A fitted model's guesses for real and hypothetical materials:

1. Mn2Cu5Pd3O10 [I4_122, No. 98]: ML-r2SCAN+U+rVV10 ΔHf -1.02 eV per atom